Estimates, from a fitted model

For each compound: ML-estimated Debye temperature [K]; ML-estimated enthalpy of formation [eV per atom]; ML-estimated volume per atom [Å³]
Ni4Sb6.2Sn5.8 | 257 -0.23 22.6
orthorhombic Fe0.7Mn0.3Sb2O4 (Pnma, orthorhombic) | 273 -1.51 15.51
BaRu2B2 | 310 -0.35 17.29
KMgPt | 194 -0.46 24.7
Yb3ZrCr2Au3 | 191 -0.44 21.1
B4Ru2O | 630 -0.61 9.02
InRe2 | 303 0.16 16.57
Sc3V2Ge3Pt | 379 -0.86 17.03
SrYRuCo3O8 | 432 -2.06 11.72
TmNb2Si2O | 420 -1.42 15.65
Cu12Bi4S13 | 193 -0.32 19.34
Yb4InSi4 | 267 -0.69 21.6
ZrBeSb | 357 -0.57 18.03
cubic BaMn2 (Fd-3m, cubic) | 182 0.11 24.9
Tl0.96O0.04 | 79.6 -0.03 28.4
YIn5Mn | 230 -0.29 22.7